Estimated by a model fitted to DFT

compound & theory & remark & work of separation [J/m²] \\
\hline
orthorhombic ZrSi(111) with a cubic YMg(100) overlayer & surrogate r2SCAN+rVV10 & - & 2.17 \\
Pnma Mg2SiO4(100) on Fd-3m Co3O4(111) & surrogate r2SCAN+rVV10 & - & 1.87 \\
orthorhombic SnS(100) with a monoclinic SrBi2O4(100) overlayer & surrogate r2SCAN+rVV10 & - & 0.33 \\
cubic KI(100) with a tetragonal KAlF4(001) overlayer & surrogate r2SCAN+rVV10 & - & 0.21 \\
rhombohedral RbDyS2(11-20) with a monoclinic GdNbO4(010) overlayer & surrogate r2SCAN+rVV10 & - & 0.67 \\
cubic ThN(110) with a cubic RhSi(110) overlayer & surrogate r2SCAN+rVV10 & - & 2.48 \\
tetragonal ZrO2(101) with a hexagonal Hf(10-10) overlayer & surrogate r2SCAN+rVV10 & this method failed a lab check: work of separation & 2.28 \\
P63/mcm Hf5Ge3(10-10) on Pnma CsPbBr3(010) & surrogate r2SCAN+rVV10 & this method failed a lab check: work of separation & 1.81 \\
tetragonal Fe2B(211) with an orthorhombic YSi(010) overlayer & surrogate r2SCAN+rVV10 & - & 2.37 \\
tetragonal CsN3(110) with a tetragonal PdHg(101) overlayer & surrogate r2SCAN+rVV10 & this method failed a lab check: work of separation & 0.2 \\
P63/m Nb3Se4(11-20) on Pnma Co2Si(100) & surrogate r2SCAN+rVV10 & - & 2.29 \\
P-6m2 ZrTe(10-11) on P63/mmc Co(10-10) & surrogate r2SCAN+rVV10 & - & 3.11 \\